Estimated by a model fitted to DFT

At the ML-predicted r2SCAN+rVV10 level, orthorhombic RbO(011) grown on half-Heusler YNiSb(110) shows an ideal work of separation (W_sep) of 0.69 J/m^2.

According to ML-predicted r2SCAN+rVV10, cubic Ge(110) grown on cubic Rb₂PtCl₆(110) has an ideal work of separation (W_sep) of 0.57 J/m^2.

According to ML-predicted r2SCAN+rVV10, C49 ZrSi₂(010) grown on bcc W(110) has an ideal work of separation (W_sep) of 5.15 J/m^2.

According to ML-predicted r2SCAN+rVV10, rhombohedral RbLuSe₂(10-14) grown on orthorhombic TlAgTe(101) has an ideal work of separation (W_sep) of 0.47 J/m^2.

At the ML-predicted r2SCAN+rVV10 level, trirutile MgTa₂O₆(100) grown on cubic InSb(100) shows an ideal work of separation (W_sep) of 0.49 J/m^2.

At the ML-predicted r2SCAN+rVV10 level, hexagonal MnSb(10-11) grown on fluorite-type PtIn₂(111) shows an ideal work of separation (W_sep) of 1.54 J/m^2.

According to ML-predicted r2SCAN+rVV10, rutile RuO₂(110) grown on orthorhombic Nb₅B₆(010) has an ideal work of separation (W_sep) of 5.34 J/m^2.

At the ML-predicted r2SCAN+rVV10 level, P2/c ZnWO4(010) on F-43m NdPdBi(110) shows an ideal work of separation (W_sep) of 1.12 J/m^2.

At the ML-predicted r2SCAN+rVV10 level, P63/mmc PtSb(10-10) on Im-3m Cr(111) shows an ideal work of separation (W_sep) of 2.99 J/m^2.

At the ML-predicted r2SCAN+rVV10 level, the Pd-terminated PdCoO₂(0001)–TiN(001) interface (remark: this method has passed no lab check, and failed one on pairs that react) shows a separation work of 3.11 J/m^2.

At the ML-predicted r2SCAN+rVV10 level, Pnma YScO3(001) on Pnma SrZrO3(001) shows an ideal work of separation (W_sep) of 3.26 J/m^2.

At the ML-predicted r2SCAN+rVV10 level, hexagonal Ti(10-11) grown on tetragonal Mo₃B₂(110) shows an ideal work of separation (W_sep) of 5.85 J/m^2.